Surrogate-model predictions

compound & space group & system & functional & remark & result \\
\hline
tungstenite (WS2) & P6_3/mmc & interstitial F atom adjacent to Lu substituting for W & surrogate HSE & - & binding energy (positive if they attract) (Fermi level at the valence band's top) -0.01 eV \\
2H-MoS2 & P63/mmc & interstitial F next to interstitial Na & estimated HSE & - & binding energy (positive if they attract) (F_i(-1) + Na_i(+1) → F_i–Na_i(0)) 0.57 eV \\
monoclinic ZrO2 & - & Pd_i diffusion, +3 charge state & surrogate r²SCAN & - & migration barrier 3.34 eV \\
diamond-cubic Ge & Fd-3m & substitutional S adjacent to substitutional P & surrogate HSE & - & binding energy (positive if they attract) (between neutral defects) 0.92 eV \\
diamond (C) & - & substitutional Mg adjacent to substitutional Hf & estimated HSE & - & binding energy (positive if they attract) (Hf_C(0) + Mg_C(0) → Hf_C–Mg_C(0)) 5.04 eV \\
alpha-Al2O3 & R-3c & interstitial Cu next to interstitial K & ML-estimated HSE & shallow levels aren't counted & transition level above valence band (+2/0) 6.53 eV \\
rutile TiO2 & - & vacancy-mediated Cl diffusion on the O sublattice, +1 charge state & surrogate r²SCAN & - & migration barrier 2.63 eV \\
monoclinic HfO2 & P21/c & F on O's site next to I on O's site & estimated HSE & shallow levels aren't counted & transition level above valence band (+2/0) 4.73 eV \\
2H-AlN & - & Mn substituting for Al adjacent to Ga substituting for Al & ML-HSE & shallow levels aren't counted & transition level below conduction band (+2/+1) 4.92 eV \\
fcc Pt & - & He_i diffusion & ML-r²SCAN & - & migration barrier 0.66 eV \\
4H-SiC & P63mc & Mg on C's site next to interstitial N & estimated HSE & - & binding energy (positive if they attract) (between neutral defects) 2.12 eV \\
alpha-SnO & P4/nmm & S substituting for O adjacent to As substituting for Sn & ML-estimated HSE & - & binding energy (positive if they attract) (As_Sn(-1) + S_O(0) → As_Sn–S_O(-1)) 0.3 eV \\
zinc blende GaSb & - & vacancy-mediated La diffusion on the Ga sublattice, -3 charge state & ML-estimated r²SCAN & - & migration barrier 2.19 eV \\
β-Ga2O3 & - & Si substituting for O adjacent to Mn substituting for Ga & ML-predicted HSE & - & binding energy (positive if they attract) (between neutral defects) 0.78 eV \\
h-BN & P6_3/mmc & Re substituting for B adjacent to Li substituting for B & surrogate HSE & - & binding energy (positive if they attract) (Li_B(-1) + Re_B(+1) → Li_B–Re_B(0)) 3.66 eV \\
β-Si3N4 & P6_3/m & Si-on-N antisite adjacent to In substituting for Si & ML-predicted HSE & shallow levels aren't counted & transition level below conduction band (+2/+1) 4.21 eV \\
YOF & R-3m & W migration by the interstitial mechanism, rhombohedral, charge +2 & surrogate HSE & - & migration barrier 1.78 eV \\
diamond cubic Si & - & substitutional Be adjacent to substitutional B & surrogate HSE & - & binding energy (positive if they attract) (B_Si(-1) + Be_Si(-2) + 2 h⁺ → B_Si–Be_Si(-1)) -0.11 eV \\
wurtzite GaN & P63mc & Te on N's site next to interstitial Cl & ML-estimated HSE & shallow levels aren't counted & transition level above valence band (+1/0) 2.05 eV \\
zircon-type ZrSiO4 & - & Hf substituting for Si adjacent to Ge substituting for Zr & ML-estimated HSE & - & binding energy (positive if they attract) (Ge_Zr(+1) + Hf_Si(0) → Ge_Zr–Hf_Si(+1)) 0.53 eV \\
InGaAs2 & P-4m2 & Sn migration by the interstitial mechanism, ordered zinc-blende, charge +4 & surrogate r²SCAN & - & migration barrier 1.48 eV \\
ordered Hf0.5Zr0.5O2 & Pc & Sc substituting for Hf adjacent to Na substituting for Zr, compositionally ordered alloy & ML-predicted HSE & - & binding energy (positive if they attract) (Na_Zr(0) + Sc_Hf(-1) → Na_Zr–Sc_Hf(-1)) 0.58 eV \\
zinc blende GaAs & - & Ga-on-As antisite adjacent to Ba substituting for Ga & surrogate HSE & - & binding energy (positive if they attract) (Ba_Ga(0) + Ga_As(0) → Ba_Ga–Ga_As(0)) 1 eV \\
HfSiO4 & I41/amd & C on Hf's site next to Sn on Hf's site & surrogate HSE & - & binding energy (positive if they attract) (C_Hf(+3) + Sn_Hf(0) → C_Hf–Sn_Hf(+3)) 0.16 eV \\